Estimates, from a fitted model

ML-estimated fundamental gap [electron volts]:
GaAgTeS (Cc) is 1.82
Sr3Nb3BiO12 is 3.45
K6Sn2Se6.3S0.7 is 2.27
BaAs0.75P0.25S3 is 2.62
BaMnSe3 is 0.84
Ho2ZrS5 is 1.54
Sr3CaTi2SO11 is 3.36
GdBiMo2O9 is 3.02